Machine-learning estimates, not calculations

| crystal | symmetry | case | functional | result |
|---|---|---|---|---|
| HfO2 | Pca21 | Y on Hf's site next to interstitial vanadium (V, which isn't a vacancy) | estimated HSE06 hybrid DFT | association energy (energy released on pairing) for (Y_Hf-vanadium_i)[4-] from Y_Hf[1-] + vanadium_i[3-] -0.1 eV |
| corundum (Al2O3) | - | nearest-neighbor pair of a Cu interstitial and Lu on the Al site | estimated HSE06 | energy lowering upon pairing, Lu_Al(0) + Cu_i(+2) → Lu_Al–Cu_i(+2) 0.19 eV |